Approximate values: calculated results with some random noise added.

Q: What is the approximate r2SCAN+rVV10 with HSE06 band edges n-SBH for the interface between Al(001) and In<sub>2</sub>O<sub>3</sub>(110) (bixbyite structure)? A: -0.32 eV.
This section concerns the TaMoN/β-Ga<sub>2</sub>O<sub>3</sub>(001) metal-semiconductor junction (remark: this method failed its lab check), whose n-SBH in approximate r2SCAN with HSE06 band edges is -0.11 eV.
With approximate r2SCAN with HSE06 band edges, the n-SBH for AuGa on SiGe(001) (remark: this method failed its lab check) is 1.30 eV.
Modelling an orthorhombic IrGe(001) contact to monoclinic GdNbO<sub>4</sub>(010) (remark: this method failed a lab check: a barrier's change between two metals on one substrate; 4f levels left out) with approximate r2SCAN+rVV10 with HSE06 band edges, one finds that the n-SBH is about 0.06 eV.
[approximate r2SCAN+rVV10 with HSE06 band edges] The n-SBH for a tetragonal RuO<sub>2</sub>(110) contact to tetragonal PbTiO<sub>3</sub>(100) (remark: this method failed a lab check: a barrier's change between two metals on one substrate) is 1.52 eV.
